Machine-learning estimates, not calculations

β-N4Si3, defect pair of vanadium in an interstitial position and a N-site vacancy / estimated DFT-HSE06 (remark: shallow levels aren't counted) / transition level below conduction band (0/-1): 1.88 eV
4H-CSi, Ni_i-Mg_Si associate / ML-DFT-HSE06 / binding energy (positive if they attract) (Mg_Si(0) + Ni_i(+1) → Mg_Si–Ni_i(+1)): 1.54 eV
anatase (O2Ti), Zr_Ti-Sc_Ti associate / ML-estimated DFT-HSE06 / binding energy (positive if they attract) (between neutral defects): -0.03 eV
h-BN (space group P63/mmc), Ni_i-N_B associate / surrogate DFT-HSE06 / binding energy (positive if they attract) (Fermi level at mid-gap): 2 eV
GaN, Li_i-Re_Ga associate / ML-DFT-HSE06 / binding energy (positive if they attract) (Re_Ga(-1) + Li_i(+1) + e⁻ → Re_Ga–Li_i(-1)): 0.83 eV
TeZn, Be diffusing interstitially, q=+2 / surrogate DFT-r2SCAN / migration barrier: 0.52 eV
wurtzite BeO (space group P63mc), In on Be's site next to W on Be's site / ML-predicted DFT-HSE06 (remark: shallow levels aren't counted) / transition level above valence band (+1/0): 6.67 eV
HfO2 (space group Pca21), Mg_Hf-Lu_Hf associate / estimated DFT-HSE06 / binding energy (positive if they attract) (Lu_Hf(0) + Mg_Hf(+1) → Lu_Hf–Mg_Hf(+1)): 0.91 eV
GaP, Y_Ga-Al_Ga associate / ML-estimated DFT-HSE06 / binding energy (positive if they attract) (between neutral defects): 0.03 eV
zircon-type HfO4Si (space group I41/amd), Mn diffusing interstitially, q=+2 / surrogate DFT-r2SCAN / migration barrier: 0.41 eV
low quartz (O2Si), Li_i-Zn_Si associate / ML-DFT-HSE06 (remark: shallow levels aren't counted) / transition level above valence band (+1/0): 0.68 eV
Mo (space group Im-3m), Y migration by the vacancy mechanism, bcc, on Mo's site, paired with a vacancy of Mo / ML-DFT-r2SCAN / migration barrier: 1.66 eV
AsGa, V_Ga-F_As associate / ML-estimated DFT-HSE06 (remark: shallow levels aren't counted) / transition level above valence band (+1/0): 0.11 eV
diamond-cubic C (space group Fd-3m), Cr diffusing interstitially, q=0 / ML-predicted DFT-r2SCAN / migration barrier: 2.79 eV
orthorhombic N2OSi2 (space group Cmc21), Ag diffusing interstitially, q=+2 / ML-DFT-r2SCAN / migration barrier: 0.43 eV
hexagonal La2O3, Ga_La-B_La associate / surrogate DFT-HSE06 / binding energy (positive if they attract) (B_La(+1) + Ga_La(+1) → B_La–Ga_La(+2)): 0.59 eV
AlN, diffusion of the Fe_Al-V_Al complex, q=-2 / estimated DFT-r2SCAN / migration barrier: 2.5 eV
diamond cubic Si (space group Fd-3m), interstitial Fe next to interstitial Fe / ML-estimated DFT-HSE06 / binding energy (positive if they attract) (Fe_i(0) + Fe_i(+1) → Fe_i–Fe_i(+1)): 0.34 eV
ZrSiO4 (space group I41/amd), Ag on Zr's site next to C on O's site / ML-estimated DFT-HSE06 / binding energy (positive if they attract) (Ag_Zr(-3) + C_O(+2) → Ag_Zr–C_O(-1)): 3.45 eV
MgO (space group Fm-3m), Be on Mg's site next to F on O's site / ML-predicted DFT-HSE06 / binding energy (positive if they attract) (Fermi level at the conduction band's bottom): 1.23 eV
cuprite Cu2O, Zn_Cu-Br_O associate / ML-DFT-HSE06 / binding energy (positive if they attract) (between neutral defects): 1.43 eV
HfO4Zr (space group Pc), Ta_Zr-Be_Hf associate, ordered arrangement of the alloy atoms / ML-predicted DFT-HSE06 / binding energy (positive if they attract) (Be_Hf(-1) + Ta_Zr(+1) → Be_Hf–Ta_Zr(0)): 0.43 eV
cubic yttria, Mn substitutional on Y complexed with C in an interstitial position / surrogate DFT-HSE06 / binding energy (positive if they attract) (Mn_Y(-1) + C_i(-2) → Mn_Y–C_i(-3)): 0.06 eV
Pt, diffusion of the Ga_Pt-V_Pt complex / ML-estimated DFT-r2SCAN / migration barrier: 1.25 eV
wurtzite ZnO (space group P63mc), B on Zn's site next to Cu on Zn's site / ML-DFT-HSE06 / binding energy (positive if they attract) (Fermi level at the valence band's top): 0.03 eV
tetragonal OSn (space group P4/nmm), Mo diffusing interstitially, q=+2 / ML-estimated DFT-r2SCAN / migration barrier: 1.17 eV
zinc-blende ZnS (space group F-43m), Cu on Zn's site next to W on Zn's site / estimated DFT-HSE06 (remark: shallow levels aren't counted) / transition level above valence band (+1/0): 1.96 eV
SeZn, diffusion of the F_Se-V_Se complex, q=-1 / ML-estimated DFT-r2SCAN / migration barrier: 2.34 eV
rutile GeO2 (space group P42/mnm), Y diffusing interstitially, q=+3 / ML-DFT-r2SCAN / migration barrier: 0.87 eV
bulk 2H-MoS2 (space group P63/mmc), W diffusing interstitially, q=+2 / ML-estimated DFT-r2SCAN / migration barrier: 1.28 eV
baddeleyite (O2Zr), Te_O-Cl_O associate / surrogate DFT-HSE06 / binding energy (positive if they attract) (Fermi level at mid-gap): 0.54 eV
zinc-blende CdTe (space group F-43m), Br on Te's site next to Br on Te's site / estimated DFT-HSE06 / binding energy (positive if they attract) (Fermi level at the conduction band's bottom): -0.04 eV